Learned estimates of DFT results for materials that may not exist (not calculations).

ML-r2SCAN+rVV10 run on (100)-oriented La2CdO4 surface in Cmce, #64 finished: VBM depth below vacuum = 5.2 eV
ML-DFT-r2SCAN run on (100)-oriented ThFeSb surface in F-43m, #216 finished: VBM depth below vacuum = 3.6 eV